Rough figures, taken from calculations and perturbed at random

| formula | space group | case | method | remark | result |
|---|---|---|---|---|---|
| ZnO | P63mc | Ge interstitial in charge state +4, wurtzite | approximate HSE06 | In r2SCAN a form with the displaced host atom further from the guest, or the host further rearranged, lies up to 0.5 eV below the lowest compact form | energy barrier for diffusion (excluding formation) (within the (0 0 1) plane) 1.56 eV |
| monoclinic HfO2 | - | Si_Hf substitution paired with substitutional zirconium on the hafnium sublattice | approximate HSE06 | some electrons of Si_Hf–Zr_Hf(-2) may be the host's own; some electrons of Si_Hf(-2) may be the host's own | binding energy (attraction positive) for Si_Hf(-2) + Zr_Hf(0) → Si_Hf–Zr_Hf(-2) 0.1 eV |
| α-quartz SiO2 | P3221 | Sn_Si-Li_i pair | approximate HSE06 | the host may rearrange around Sn_Si–Li_i(-1); the host may rearrange around Li_i(-1) | energy gain upon Sn_Si(0) + Li_i(-1) → Sn_Si–Li_i(-1) 3.77 eV |
| fcc Pt | - | vacancy-assisted Zn on Pt sites (with V_Pt) | approximate r2SCAN | - | diffusion barrier (in all three dimensions) 1.06 eV |
| GaN | P63mc | +2 state of the Sn interstitial, wurtzite | approximate HSE06 | - | kinetic barrier to long-range diffusion (within the (0 0 1) plane) 1.52 eV |
| crystalline InGaZnO4, with Ga and Zn ordered in rows | - | complex of the Mg_Zn substitutional defect and one Li atom in place of a host Zn atom at nearest-neighbour separation | approximate HSE06 | - | binding energy in the neutral charge state 0.43 eV |
| 4H-SiC | P63mc | complex of chlorine substituting for carbon and substitutional nitrogen on the carbon sublattice | approximate HSE06 | - | energy lowering upon pairing, Cl_C(-1) + N_C(+1) + e⁻ → Cl_C–N_C(-1) 0.29 eV |
| zinc-blende GaAs | - | first-neighbour pair formed by the Si-on-As substitution and the O-on-As substitution | approximate HSE06 | the host may rearrange around O_As–Si_As(-2); the host may rearrange around O_As(-1) | binding energy (positive if they attract) (Fermi level at the conduction band's bottom) 0.24 eV |
| θ-Al2O3 | - | Hf_Al substitutional defect immediately neighbouring a single Al vacancy | approximate HSE06 | - | complex binding energy for total charge +1 0.22 eV |
| diamond cubic Si | Fd-3m | Se_Si substitution next to a vacancy on the Si site | approximate HSE06 | - | transition level below conduction band (0/-1) -0.19 eV |
| α-quartz GeO2 | P3121 | N on O's site | approximate HSE06 | - | position of the 0/-1 level above the VBM 3.97 eV |
| monoclinic ZrO2 | P21/c | Mg_Zr-V_O complex | approximate HSE06 | the host may rearrange around Mg_Zr–v_O(+2) | position of the +2/0 level above the VBM 1.1 eV |
| beta-Si3N4 | P63/m | P on Si's site next to interstitial O | approximate HSE06 | - | binding energy of the complex formed via P_Si(+1) + O_i(0) → P_Si–O_i(+1) -0.17 eV |
| Hf0.5Zr0.5O2 in hafnia's polar orthorhombic form, with Hf and Zr in alternate (001) planes | - | nearest-neighbor pair of C in place of one O atom and an Al_Zr substitution | approximate HSE06 | - | pair binding energy at total charge 0 1.43 eV |
| monoclinic Ga2O3 | - | complex of magnesium substituting for gallium and a gallium atom at an interstitial site | approximate HSE06 | - | binding energy (positive if they attract) (between neutral defects) 3.91 eV |
| wurtzite AlN | - | Mo in interstitial configuration, q = +2, unpaired electrons: 2 | approximate r2SCAN | - | migration energy (within the (0 0 1) plane) 1.56 eV |